Throughout this document, values are a machine-learned model's estimates of what the named functional would produce, not calculations or measurements. Some random noise has been added.

The pair binding energy (neutral charge states, negative if unbound) obtained with surrogate HSE06 hybrid DFT for the 1NN complex of the Ga_Mo substitutional defect with the C_S substitutional defect in 1L molybdenum disulfide is about 1.8 eV.
Note on a single Mo interstitial at the SiGe(110) face beneath a layer of zirconium disilicide (remark: an idealized interface): interfacial segregation energy with surrogate r2SCAN meta-GGA is -2.0 eV.
Estimated binding energy (positive if they attract) (between neutral defects) for Te on Si's site next to interstitial Au in diamond cubic Si (Fd-3m) (surrogate HSE06 hybrid DFT): 0.8 eV.
The surrogate HSE06 hybrid DFT result for the binding energy (isolated defects minus complex) for neutral defects of Vac(In)–Ni(i) in CuAu-type InGaAs2 (ordered alloy structure) is 2.6 eV.
